Ga$_{5}$Rh$_{9}$La$_{4}$ (space group R$\bar{3}$m) by ML-r²SCAN => L* (CIELAB colour) 80.1
Cu$_{3}$CaCs$_{2}$F$_{12}$ (space group R$\bar{3}$m) by ML-r²SCAN => ω$_{p}$,min 0.21 eV
RbC$_{4}$N$_{5}$ (space group P2$_{1}$/c) by ML-r²SCAN, of the electrons alone, at long wavelengths => optical birefringence 0.233
Li$_{4}$K$_{12}$Ge$_{4}$O$_{17}$ (space group C2/m) by ML-r²SCAN => combined IR intensity of all vibrational modes 12825 km/mol
CaZn7S8 (space group P3m1) by ML-r²SCAN shifted to the HSE06 gap => linear absorption coefficient (direct transitions, 589 nm) 0.0 per μm
MgSrN$_{2}$ (space group C2/m) by ML-r²SCAN => hole DOS effective mass 3.59 m0
Cr2Zn2P (space group P4/mbm) by ML-r²SCAN => reflectance at a wavelength of 633 nm 51.8 %
GaMo$_{2}$B (space group P6$_{3}$/mmc) by ML-r²SCAN => Fermi velocity v$_{F}$ (rms) 4.63 ×10⁵ m/s
Bi$_{2}$Rb$_{3}$SbSe$_{6}$ (space group R3m) by ML-r²SCAN + SOC => valence-band spin splitting Δ$_{v}$ 48.70 meV
TaCaO$_{3}$ (space group R3c) by ML-r²SCAN => minimum reflectance of the dip 1.0 %
Ni$_{2}$SrSbAs (space group P4/nmm) by ML-r²SCAN => Fermi velocity v$_{F}$ (rms) 4.37 ×10⁵ m/s
Al2CeGe2 (space group P-3m1) by ML-r²SCAN => ρλ product along the least favorable axis 88 ×10⁻¹⁶ Ω m²